Estimates for ideal, clean interfaces

compound	functional	remark	ideal work of separation [J m⁻²]
KPrTe2(0001) with a NaHoS2(0001) overlayer	ML-r²SCAN+rVV10	-	0.8
Pm-3m KTaO3(100) on Fm-3m NaCl(110)	ML-r²SCAN+rVV10	-	0.7
P-6m2 WC(10-11) on R-3m PtCoO2(0001)	ML-r²SCAN+rVV10	-	6.5
CoSi2(111) with an Ir(111) overlayer	ML-r²SCAN+rVV10	-	4.5
Pm-3m TaIr3(100) on Fm-3m CaO(100)	ML-r²SCAN+rVV10	this method failed a lab check: work of separation	1.4
Ta4N5(001) with a Ni3C(10-14) overlayer	ML-r²SCAN+rVV10	-	3.5
Pm-3m NbO(100) on Fm-3m Pb(110)	ML-r²SCAN+rVV10	-	2
Mg2GeO4(110) with an Au(111) overlayer	ML-r²SCAN+rVV10	this method failed a lab check: work of separation	0.9
HfSiO4(110) with a NiB(010) overlayer	ML-r²SCAN+rVV10	this method failed a lab check: work of separation	0.8
Fm-3m Cu(100) on Fddd TiGe2(010)	ML-r²SCAN+rVV10	-	2.5
Mg3NF3(100) with a cubic CdSe(100) overlayer	ML-r²SCAN+rVV10	-	0.8
Cs2Se3(010) with a ZrGe2(010) overlayer	ML-r²SCAN+rVV10	this method failed a lab check: work of separation	0.4
Im-3m Cr(100) on Fd-3m ScNi2(111)	ML-r²SCAN+rVV10	-	3.8
RbTbS2(10-14) with an AgGaTe2(110) overlayer	ML-r²SCAN+rVV10	-	0.4
Cmce KO(010) on Pnma YF3(010)	ML-r²SCAN+rVV10	-	0.3
RbSmO2(10-14) with a Sr3BiN(110) overlayer	ML-r²SCAN+rVV10	-	0.6